Crystal & Space group & Method & L* \\
\hline
La6NSe3S2 & C2/m & ML-r²SCAN+rVV10 & 47.4 \\
Nd-Mg-Co compound Nd2MgCo2 & P4/mbm & ML-DFT-r2SCAN & 81.7 \\